Surrogate-model predictions

formula	space group	system	theory	Eb for La_Hf[-] + Hf_i[+] → (La_Hf-Hf_i)[0] (isolated defects minus complex) [eV]
monoclinic HfO2	P21/c	La on Hf's site next to interstitial Hf	estimated DFT-HSE06	0.71